The following values are all machine-learning estimates of the named functional's results, rather than calculations or measurements. Some random noise has been added.

Estimated interfacial work of separation (both surfaces relaxed, impurity retained by the one that binds it more strongly) for Sb(0001) on Ta2C(01-11) (anti-CdI2 structure) with a sheet density of 1.1e15 Zr atoms per cm² between them (remark: not checked against measurements) (ML-predicted r2SCAN): 2.5 J/m2.
Q: What is the ML-predicted r2SCAN segregation energy (dopant energy at the best interface site minus that inside the semiconductor) for one vanadium atom in an interstitial position at the junction of Pt3Si and SiGe(001) (remark: an idealized interface)? A: about -2.32 eV.
For the segregation energy per dopant atom for a single Ta interstitial at the buried interface of ZrSi2-covered Ge(001) (remark: an idealized interface), the ML-predicted r2SCAN value is about -3.26 eV.
System: the 1NN complex of Re at a site normally held by Sc with Br at a site normally held by O in bixbyite Sc2O3; functional: ML-predicted HSE06; pair binding strength (energy by which the neutral pair lies below its separate neutral constituents): about 0.5 eV.
